Calculated results with some random noise added

approximate HSE06 predicts that a zinc dopant on a gallium site complexed with an oxygen monovacancy in β-gallium oxide has a pairing energy for Fermi level at the host's own trapped hole's level (energy cost of separating the pair) of 0.06 eV.

approximate HSE06 predicts that a boron dopant on a silicon site complexed with a sulfur dopant on a carbon site in 4H-silicon carbide has a pairing energy for neutral defects (energy cost of separating the pair) of 4.27 eV.

approximate HSE06 gives a magnesium dopant on a zinc site complexed with the zinc self-interstitial in B4 zinc oxide (remark: Mg_Zn–Zn_i(+2) has rearranged away from the named sites) a pairing energy for Fermi level at the valence band maximum (energy cost of separating the pair) of 0.22 eV.

approximate HSE06 gives a lanthanum dopant on an aluminum site complexed with a lanthanum dopant on an aluminum site in sapphire (alumina) a pairing energy for neutral defects (energy cost of separating the pair) of 0.25 eV.

approximate HSE06 predicts that a boron dopant on a silicon site complexed with a nitrogen dopant on an oxygen site in low quartz (silica) has a pairing energy for B_Si× + N_O• ⇌ (B_Si–N_O)• (energy cost of separating the pair) of 3.16 eV.

approximate HSE06 predicts that a niobium dopant on a zirconium site complexed with the oxygen self-interstitial in monoclinic zirconia has a pairing energy for Nb_Zr• + O_i• ⇌ (Nb_Zr–O_i)•• (energy cost of separating the pair) of -0.28 eV.

approximate HSE06 predicts that C on O's site next to a vacancy of O in HfZrO4 [Pc] (an ordered alloy) (remark: the host may rearrange around C_O(+4)) has a pairing energy for Fermi level in the middle of the gap (energy cost of separating the pair) of 0.28 eV.

approximate HSE06 gives platinum at a substitutional site complexed with lithium in an interstitial position in diamond cubic silicon a pairing energy for Fermi level at the conduction band minimum (energy cost of separating the pair) of 1.21 eV.

approximate HSE06 gives a silicon-on-nitrogen antisite complexed with a silicon-on-nitrogen antisite in beta-silicon nitride (remark: Si_N–Si_N(-4) may not be converged; some electrons of Si_N–Si_N(-4) may be the host's own) a pairing energy for Si_N′ + Si_N′ + 2 e⁻ ⇌ (Si_N–Si_N)′′′′ (energy cost of separating the pair) of 0.79 eV.

approximate HSE06 predicts that interstitial C next to interstitial C in C [Fd-3m] has a pairing energy for neutral defects (energy cost of separating the pair) of 6.94 eV.

approximate HSE06 gives Sn on Hf's site next to Ti on Hf's site in monoclinic HfO2 [P21/c] a pairing energy for Sn_Hf× + Ti_Hf• ⇌ (Sn_Hf–Ti_Hf)• (energy cost of separating the pair) of -0.08 eV.

approximate HSE06 predicts that a silicon dopant on a gallium site complexed with a gallium monovacancy in ZB gallium arsenide (remark: v_Ga can rearrange into a lower defect) has a pairing energy for neutral defects (energy cost of separating the pair) of 1.78 eV.